Values estimated by a neural network (not first-principles results)

According to ML-r²SCAN+U, the (101) face of triclinic Al2NiO4 (P1, triclinic) (from the bulk band edges) has an ionization potential of 6.0 eV. At the ML-HSE06 level, the (010) face of orthorhombic Ge6N8Sr (Imm2, orthorhombic) (from the bulk band edges) shows an ionization potential of 6.5 eV. According to ML-r2SCAN, the (001) face of orthorhombic Al2O5Pb (Cmcm, orthorhombic) (from the bulk band edges) has an ionization potential of 6.5 eV. According to ML-HSE06, the (010) face of monoclinic GeO13Sc2Ti4 (Cm, monoclinic) (from the bulk band edges) has an ionization potential of 8.1 eV. At the ML-HSE06 level, the (11-26) face of rhombohedral CdTe4Zn3 (R3m, rhombohedral) (from the bulk band edges) shows an ionization potential of 5.5 eV. At the ML-r2SCAN level, the (101) face of orthorhombic O5SeTi (Pnma, orthorhombic) (from the bulk band edges) shows an ionization potential of 9.0 eV. According to ML-r²SCAN+U, the (001) face of orthorhombic C4H6MnO6 (P212121, orthorhombic) (from the bulk band edges) has an ionization potential of 5.8 eV. At the ML-HSE06 level, the (11-20) face of rhombohedral AgLuO2 (R-3m, rhombohedral) (from the bulk band edges) shows an ionization potential of 5.3 eV. According to ML-r2SCAN, the (101) face of tetragonal B2GeO7Sr2 (P-421m, tetragonal) (from the bulk band edges) has an ionization potential of 6.3 eV. At the ML-r2SCAN level, the (0001) face of rhombohedral MgO3Zr (R-3, rhombohedral) (from the bulk band edges) shows an ionization potential of 6.1 eV. At the ML-r2SCAN level, the (001) surface of TiZrO4 (I41/a) (from the bulk band edges) shows an ionization potential of 7.9 eV. According to ML-HSE06, the (100) face of orthorhombic InPb2SbSe5 (Cmc21, orthorhombic) (from the bulk band edges) has an ionization potential of 5.4 eV. At the ML-HSE06 level, the (1110) face of tetragonal Ca2S4SeZn3 (I-4m2, tetragonal) (from the bulk band edges) shows an ionization potential of 5.9 eV. At the ML-HSE06 level, the (12-1) surface of C13H17FO3S (P21) (from the bulk band edges) shows an ionization potential of 6.5 eV. According to ML-HSE06, the (110) face of tetragonal CdMgTe2 (I-42d, tetragonal) (from the bulk band edges) has an ionization potential of 6.1 eV. At the ML-r²SCAN+rVV10 level, the (10-2) face of monoclinic Al3SbSe3 (P21/m, monoclinic) (from the bulk band edges) shows an ionization potential of 5.5 eV. According to ML-r2SCAN, the (001) face of tetragonal CsF2H (I4/mcm, tetragonal) (from the bulk band edges) has an ionization potential of 7.3 eV. According to ML-r²SCAN+rVV10, the (01-1) face of triclinic C7H3Cl2NO (P-1, triclinic) (from the bulk band edges) has an ionization potential of 5.8 eV. According to ML-r2SCAN, the (11-20) face of rhombohedral Dy10O16Zn (R3m, rhombohedral) (from the bulk band edges) (remark: 4f levels left out) has an ionization potential of 4.8 eV. According to ML-HSE06, the (10-11) face of trigonal CaP2Sr2 (P-3m1, trigonal) (from the bulk band edges) has an ionization potential of 3.1 eV. According to ML-r²SCAN+rVV10, the (001) surface of Cs2HgCd2Te3S (C2) (from the bulk band edges) has an ionization potential of 3.7 eV. According to ML-r²SCAN+rVV10, the (0001) face of rhombohedral In2S2Se2Sr (R-3m, rhombohedral) (from the bulk band edges) has an ionization potential of 6.0 eV. According to ML-HSE06, the (130) face of orthorhombic K2S2Zn (Ibam, orthorhombic) (from the bulk band edges) has an ionization potential of 4.2 eV. According to ML-r²SCAN+rVV10, the (01-11) face of trigonal CdCs2I6Sr (P-3m1, trigonal) (from the bulk band edges) has an ionization potential of 6.0 eV. At the ML-r2SCAN level, the (101) face of orthorhombic BrN2Nd3Se (Pnma, orthorhombic) (from the bulk band edges) (remark: 4f levels left out) shows an ionization potential of 4.3 eV. According to ML-r2SCAN, the (110) face of tetragonal Cu2O4Tl (I41/a, tetragonal) (from the bulk band edges) has an ionization potential of 6.1 eV. At the ML-HSE06 level, the (001) surface of BaPbO3 (Pnma) (from the bulk band edges) shows an ionization potential of 6.7 eV. At the ML-HSE06 level, the (10-1) face of monoclinic Ca2Lu2O2S3 (C2/m, monoclinic) (from the bulk band edges) shows an ionization potential of 5.6 eV. At the ML-HSE06 level, the (11-1) face of monoclinic C5H13NO7 (P21, monoclinic) (from the bulk band edges) shows an ionization potential of 7.2 eV. According to ML-r²SCAN+rVV10, the (100) face of monoclinic F10SrTe2 (C2/c, monoclinic) (from the bulk band edges) has an ionization potential of 8.0 eV. According to ML-r2SCAN, the (010) face of monoclinic Mo3O12Sc2 (C2/c, monoclinic) (from the bulk band edges) has an ionization potential of 8.7 eV. According to ML-HSE06, the (213) surface of Be3ZnSiN2O3 (I-4m2) (from the bulk band edges) has an ionization potential of 6.7 eV.